Estimates, from a fitted model

- AlCNi<sub>2</sub>: ML-estimated enthalpy of formation ~ -0.24 eV per atom

Recall that the ML-estimated Debye characteristic temperature of Ti<sub>0.28</sub>Mn<sub>0.3933</sub>Pd<sub>0.2967</sub>W<sub>0.03</sub>C is 426 kelvin.

In what follows, the ML-estimated lattice parameter of Fe2AlBiO6 (R-3) is taken as 6.88 Angstrom.

By comparison, the ML-estimated bandgap of CaCl<sub>6</sub>PdRb<sub>2</sub> (#139) is 3.0 eV.

The ML-estimated bulk modulus K of Ta<sub>0.6</sub>Nb<sub>0.4</sub>C<sub>0.994</sub> is roughly 329 gigapascals.

ML-estimated Debye temperature [Cd<sub>5</sub>Ho<sub>2</sub>Re<sub>3</sub> (#128)] = 210 K

The ML-estimated mean atomic volume of CaGe<sub>3</sub>Mo is 20.5 Å^3 (room temperature).

At ambient conditions the ML-estimated bandgap of BCa<sub>2</sub>O<sub>6</sub>Sb is 4.3 eV.